Estimated by a model fitted to DFT

1. m-HfO$_2$, pair made of Cd incorporated on the Hf sublattice and Si incorporated on the O sublattice: estimated HSE06 E$_{bind}$ for (Cd$_{\mathrm{Hf}}$–Si$_{\mathrm{O}}$)′′′′ from Cd$_{\mathrm{Hf}}$′′ + Si$_{\mathrm{O}}$′′ (positive means attraction) -0.4 eV
2. zincblende ZnTe, pair made of Cu incorporated on the Zn sublattice and a H interstitial defect: surrogate HSE06 E$_{bind}$ for neutral defects (positive means attraction) 2.71 eV
3. rutile SnO$_2$ (P4$_2$/mnm, tetragonal), pair made of Ag incorporated on the Sn sublattice and Cl incorporated on the O sublattice: ML-estimated HSE06 E$_{bind}$ for neutral defects (positive means attraction) 3.49 eV
4. diamond cubic Si (Fd-3m, cubic), pair made of a substitutional N dopant and a Na interstitial defect: surrogate HSE06 E$_{bind}$ for (N$_{\mathrm{Si}}$–Na$_{\mathrm{i}}$)$^{×}$ from N$_{\mathrm{Si}}$′ + Na$_{\mathrm{i}}^{•}$ (positive means attraction) 1.16 eV
5. 4H-SiC (P6$_3$mc, hexagonal), pair made of B incorporated on the Si sublattice and a Li interstitial defect: estimated HSE06 E$_{bind}$ for (B$_{\mathrm{Si}}$–Li$_{\mathrm{i}}$)$^{×}$ from B$_{\mathrm{Si}}$′ + Li$_{\mathrm{i}}^{•}$ (positive means attraction) 1.28 eV
6. InGaZnO4 (P2/m), Sr on Ga's site next to Zn on O's site, an ordered alloy: surrogate HSE06 E$_{bind}$ for E$_F$ at the VBM (positive means attraction) 1.96 eV
7. hexagonal GaN, pair made of Al incorporated on the Ga sublattice and Ti incorporated on the Ga sublattice: ML-estimated HSE06 E$_{bind}$ for (Al$_{\mathrm{Ga}}$–Ti$_{\mathrm{Ga}}$)$^{•}$ from Al$_{\mathrm{Ga}}^{×}$ + Ti$_{\mathrm{Ga}}^{•}$ (positive means attraction) 0.01 eV
8. CuAu-type In$_{0.5}$Ga$_{0.5}$As, pair made of C incorporated on the As sublattice and Li incorporated on the In sublattice, ordered alloy: ML-estimated HSE06 E$_{bind}$ for (C$_{\mathrm{As}}$–Li$_{\mathrm{In}}$)′ from C$_{\mathrm{As}}$′ + Li$_{\mathrm{In}}^{×}$ (positive means attraction) 0 eV
9. m-ZrO$_2$, pair made of B incorporated on the Zr sublattice and a N interstitial defect: ML-predicted HSE06 E$_{bind}$ for E$_F$ at the CBM (positive means attraction) 0.46 eV
10. beta-Si3N4 (P63/m), P on Si's site next to Sn on Si's site: ML-estimated HSE06 E$_{bind}$ for (P$_{\mathrm{Si}}$–Sn$_{\mathrm{Si}}$)$^{•}$ from P$_{\mathrm{Si}}^{•}$ + Sn$_{\mathrm{Si}}^{×}$ (positive means attraction) 0.14 eV
11. quartz (SiO$_2$) (P3$_2$21, trigonal), pair made of Al incorporated on the Si sublattice and a H interstitial defect: ML-predicted HSE06 E$_{bind}$ for (Al$_{\mathrm{Si}}$–H$_{\mathrm{i}}$)′′ from Al$_{\mathrm{Si}}$′ + H$_{\mathrm{i}}$′ (positive means attraction) -0.9 eV
12. beta-Ga$_2$O$_3$, pair made of Zn incorporated on the Ga sublattice and a F interstitial defect: ML-estimated HSE06 E$_{bind}$ for E$_F$ at the CBM (positive means attraction) -0.21 eV